Machine-learning estimates, not calculations

ML-r2SCAN gives vacancy-mediated As_O (V_O partner) carrying total charge +1 in polar orthorhombic HfO2 a long-range migration barrier of 2.2 eV.